## Se2CoInO6 (space group P1, #1)
ML-r2SCAN+U and HSE06 results
low-frequency dielectric constant: 9.4

## BaCa2O3 (space group P-3m1, #164)
ML-PBE0 results
low-frequency dielectric constant: 23.0

## SrNbO2N (space group P31)
ML-r2SCANh results
low-frequency dielectric constant: 42.5

## CoSiF6 (space group R-3)
ML-r2SCAN+U and HSE06 results
low-frequency dielectric constant: 4.77

## LiGaEu2O5 (space group Ima2)
ML-DFT (r2SCAN) results
low-frequency dielectric constant: 17.0

## ErBiGeO5 (space group Pbca, #61)
ML-hybrid DFT (HSE06) results
low-frequency dielectric constant: 16.2

## zinc silicon nitride (ZnSiN2) (space group Pna2_1, #33)
ML-DFT (r2SCAN) results
low-frequency dielectric constant: 9.2

## KMnAsCl6 (space group P312, #149)
ML-r2SCAN and r2SCAN+rVV10 results
low-frequency dielectric constant: 8.8

## RuMnVO5 (space group P-1, #2)
ML-r2SCAN+U, with HSE06's ε∞ results
low-frequency dielectric constant: 16.5

## KGdO2 (space group Pnma, #62)
ML-r2SCAN, with HSE06's ε∞ results
low-frequency dielectric constant: 14.7

## K2SrP2O7 (space group P2_1/c, #14)
ML-hybrid DFT (HSE06) results
low-frequency dielectric constant: 7.4

## Na2NiBO4 (space group I-4, #82)
ML-hybrid DFT (HSE06) results
low-frequency dielectric constant: 7.7